Within an ML model of the study of adsorption in HSE06 (starting from r2SCAN+rVV10's structures), the (100) surface of Ta5Te4 in I4/m is found to have a CO adsorption energy (HSE06) of -1.15 eV.

the InGa6(210) surface in P4/nbm was studied in ML-BEEF-vdW, on RPBE's structures, where its ΔE_ads of S* (DFT, BEEF-vdW) equals -0.81 eV.

Within ML-RPBE, the ScTi(112) surface in Imm2 is found to have a RPBE-calculated hydrogen adsorption energy ΔE_H* of -1.06 eV.

the HfAs(010) surface in Cmcm was studied in ML-RPBE, where its RPBE-calculated oxygen adsorption energy ΔE_O* equals -2.74 eV.

the Sr3Ga2O6(110) surface in I4/mmm was studied in ML-RPBE, where its RPBE-calculated nitrogen adsorption energy ΔE_N* equals 2.25 eV.

Within an ML model of the study of adsorption in HSE06 (starting from r2SCAN's structures), the UPt6Li(001) surface in P4/mmm is found to have a DFT-HSE06 adsorption energy of atomic nitrogen of 0.85 eV.

the Cd2OsO6(110) surface in P42/mnm was studied in an ML model of the study of adsorption in HSE06 (starting from r2SCAN+rVV10's structures), where its DFT-HSE06 adsorption energy of atomic sulfur equals 0.09 eV.

Within ML-r²SCAN, the Hf5In2C3(0001) surface in R-3m is found to have an adsorption energy of COOH calculated with the r²SCAN functional of -3.36 eV.

the GeSb4Se7(0001) surface in P-3m1 was studied in ML-RPBE, where its CO adsorption energy (RPBE) equals 0.02 eV.

Within ML-RPBE, the HfFeCoIn(110) surface in F-43m is found to have a RPBE-calculated hydrogen adsorption energy ΔE_H* of -0.76 eV.

Within an ML model of the study of adsorption in HSE06+D4 (starting from r2SCAN's structures), the Mn3Ge(10-10) surface in P63/mmc is found to have a H2O adsorption energy (HSE06+D4) of -0.57 eV.

the CaHfO3(0001) surface in R-3 was studied in an ML model of the study of adsorption in HSE06 (starting from r2SCAN's structures), where its DFT-HSE06 adsorption energy of atomic fluorine equals 1.75 eV.

the ScGaSeS2(110) surface in Cmc21 was studied in an ML model of the study of adsorption in HSE06+D4 (starting from r2SCAN's structures), where its OH adsorption energy (HSE06+D4) equals 0.88 eV.

Within ML-RPBE, the (20-1) surface of PdFe2Se4 in C2/m is found to have a RPBE-calculated chlorine adsorption energy ΔE_Cl* of 0.34 eV.

the Rb4Mn4Pt4Ge3PTe4(110) surface in C2 was studied in ML-RPBE, where its CO adsorption energy (RPBE) equals -0.75 eV.

the V12Ga2Mo3N15(11-22) surface in P-3m1 was studied in ML-RPBE, where its CO adsorption energy (RPBE) equals -1.50 eV.

Within an ML model of the study of adsorption in HSE06 (starting from r2SCAN's structures), the (111) surface of BeZn5Sb4 in Pmmn is found to have a CO adsorption energy (HSE06) of -0.54 eV.

Within ML-r²SCAN, the Sr4CaMoN4(001) surface in I41/a is found to have an adsorption energy of NH3 calculated with the r²SCAN functional of -0.92 eV.

the Ta3VN4(201) surface in Cmmm was studied in an ML model of the study of adsorption in HSE06 (starting from r2SCAN's structures), where its DFT-HSE06 adsorption energy of atomic sulfur equals -1.76 eV.

Within an ML model of the study of adsorption in HSE06+D4 (starting from r2SCAN's structures), the Zn3Ga2MoO9(10-12) surface in P63mc is found to have an adsorption energy of chlorine from HSE06 with the D4 dispersion correction of 0.03 eV.

Within ML-r²SCAN, the (10-10) surface of PdSn in P63/mmc is found to have an E_ads(H) from r2SCAN of -0.09 eV.

Within an ML model of the study of adsorption in HSE06+D4 (starting from r2SCAN's structures), the (11-20) surface of Ba2IrGa3 in P63/mmc is found to have an OH adsorption energy (HSE06+D4) of -1.55 eV.

the ScTiIr2(110) surface in P4/mmm was studied in ML-r²SCAN, where its E_ads(H) from r2SCAN equals -0.89 eV.

the FrBiTe2(01-12) surface in R-3m was studied in an ML model of the study of adsorption in HSE06 (starting from r2SCAN's structures), where its DFT-HSE06 adsorption energy of atomic hydrogen equals 0.90 eV.

the Fe2RuGaC(100) surface in P4/mmm was studied in ML-RPBE, where its RPBE-calculated carbon adsorption energy ΔE_C* equals 1.90 eV.

the SrLa4Pt4(001) surface in I4/m was studied in ML-RPBE, where its CH3 adsorption energy (RPBE) equals 0.66 eV.

Within ML-r²SCAN, the Y4Rh9Si5(0001) surface in R-3m is found to have an E_ads(S) from r2SCAN of -2.70 eV.

Within ML-r²SCAN, the YNiSb2(102) surface in P4/nmm is found to have an adsorption energy of CO calculated with the r²SCAN functional of -1.62 eV.

Within an ML model of the study of adsorption in HSE06 (starting from r2SCAN's structures), the RbK3O2(001) surface in P-4m2 is found to have a DFT-HSE06 adsorption energy of atomic fluorine of -0.82 eV.

Within ML-RPBE, the LaZn2GeN(130) surface in Cmcm is found to have a RPBE-calculated hydrogen adsorption energy ΔE_H* of -0.39 eV.

the FeZn2(10-10) surface in P6/mmm was studied in ML-BEEF-vdW, on RPBE's structures, where its ΔE_ads of O* (DFT, BEEF-vdW) equals -0.37 eV.

the Ti3PtCl2BN2(0001) surface in P-3m1 was studied in an ML model of the study of adsorption in HSE06 (starting from r2SCAN+rVV10's structures), where its DFT-HSE06 adsorption energy of atomic sulfur equals 1.06 eV.